Predictions of a model fitted to DFT for materials that may not exist (not simulated directly)

Cmcm InBr(010) on F-43m CuCl(110) by ML-r2SCAN+rVV10 with HSE06 band edges → valence offset (film less substrate) 0.46 eV
film of AlF3(01-12) on Ca3BiN(110) by ML-r2SCAN+rVV10 with HSE06 band edges → valence offset (film less substrate) -7.25 eV
R-3m KSmS2(10-14) on R-3 ZnSnF6(01-12) by ML-r2SCAN+rVV10 with HSE06 band edges (remark: 4f levels left out) → valence offset (film less substrate) 5.15 eV
I4/mmm Ca4Bi2O(001) on C2221 Y3TaO7(110) by ML-r2SCAN+rVV10 with HSE06 band edges → valence offset (film less substrate) 4.27 eV
film of Cu2ZnGeTe4(001) on Bi4Ge3O12(100) by ML-r2SCAN+rVV10 with HSE06 band edges → valence offset (film less substrate) 2.72 eV
film of AgYTe2(101) on cubic Sn(100) by ML-r2SCAN+rVV10 with HSE06 band edges → valence offset (film less substrate) -0.75 eV
R-3c GaF3(0001) on 6H SiC(0001)B by ML-r2SCAN+rVV10 with HSE06 band edges → valence offset (film less substrate) -5.19 eV
P41212 TeO2(101) on F-43m BAs(100) by ML-r2SCAN+rVV10 with HSE06 band edges → valence offset (film less substrate) -2.56 eV
Pnnm FeAs2(010) on P-3m1 La2O3(0001) by ML-r2SCAN+rVV10 with HSE06 band edges → valence offset (film less substrate) 1.70 eV
film of CdSnAs2(100) on TiO2(101) (P4_2/mnm) by ML-r2SCAN+rVV10 with HSE06 band edges → valence offset (film less substrate) 2.58 eV
film of TmNiSb(110) on tetragonal GeO2(100) by ML-r2SCAN+rVV10 with HSE06 band edges (remark: 4f levels left out) → valence offset (film less substrate) 3.71 eV
film of In2Se3(10-10) on CuInS2(110) by ML-r2SCAN+rVV10 with HSE06 band edges → valence offset (film less substrate) -0.53 eV
film of SrHBr(001) on Tl2PtCl6(111) by ML-r2SCAN+rVV10 with HSE06 band edges → valence offset (film less substrate) 0.74 eV
film of cubic Pr2O3(110) on BiSe2(100) by ML-r2SCAN+rVV10 with HSE06 band edges (remark: 4f levels left out) → valence offset (film less substrate) -1.75 eV
film of BaO(100) on Ga2AsP(001) [zincblende (100)], lattice match 4 by ML-r2SCAN+rVV10 with HSE06 band edges → valence offset (film less substrate) -2.14 eV
film of Na4OI2(001) on NaCl(110), lattice match 4 by ML-r2SCAN+rVV10 with HSE06 band edges → valence offset (film less substrate) 2.48 eV
Pmc21 AlInN2(110) [wurtzite (10-10)] on Fd-3m Si(100) by ML-r2SCAN+rVV10 with HSE06 band edges → valence offset (film less substrate) -1.77 eV
film of LiH(100) on PbS(100) by ML-r2SCAN+rVV10 with HSE06 band edges → valence offset (film less substrate) -1.07 eV
P42/mnm MgF2(110) on F-43m SiGe(110) by ML-r2SCAN+rVV10 with HSE06 band edges → valence offset (film less substrate) -6.78 eV
film of Na2S5(110) on Nd2S3(101), lattice match 2 by ML-r2SCAN+rVV10 with HSE06 band edges (remark: 4f levels left out) → valence offset (film less substrate) -0.35 eV
film of MgAs4(100) on ThCl4(101) by ML-r2SCAN+rVV10 with HSE06 band edges → valence offset (film less substrate) 3.28 eV
film of Ca2Si(001) on Sb2Te3(0001) by ML-r2SCAN+rVV10 with HSE06 band edges → valence offset (film less substrate) 0.38 eV
film of CuSbS2(001) on cubic ZnS(110) by ML-r2SCAN+rVV10 with HSE06 band edges → valence offset (film less substrate) 0.84 eV
film of polar orthorhombic ZrO2(100) on TeO2(100) by ML-r2SCAN+rVV10 with HSE06 band edges → valence offset (film less substrate) -0.99 eV
film of Ge3N4(10-10) on MgF2(100) by ML-r2SCAN+rVV10 with HSE06 band edges → valence offset (film less substrate) 4.57 eV
film of BaO(100) on MoSe2(0001) by ML-r2SCAN+rVV10 with HSE06 band edges → valence offset (film less substrate) 0.28 eV
film of BaI2(100) on GeBi2Te4(0001) (R-3m) by ML-r2SCAN+rVV10 with HSE06 band edges → valence offset (film less substrate) -1.71 eV
Fm-3m CaSe(100) on Fd-3m ZnAl2O4(110), fit 3 by ML-r2SCAN+rVV10 with HSE06 band edges → valence offset (film less substrate) 2.55 eV
P-3m1 MgI2(0001) on P3221 SiO2(10-11), fit 2 by ML-r2SCAN+rVV10 with HSE06 band edges → valence offset (film less substrate) 2.95 eV
film of NaF(100) on AlP(111)B, lattice match 2 by ML-r2SCAN+rVV10 with HSE06 band edges → valence offset (film less substrate) -4.96 eV
C2/c LaNbO4(110) on Ibam Ba2ZnAs2(010) by ML-r2SCAN+rVV10 with HSE06 band edges → valence offset (film less substrate) -3.58 eV
film of cubic BN(110) on Ta3N5(001) by ML-r2SCAN+rVV10 with HSE06 band edges → valence offset (film less substrate) -0.54 eV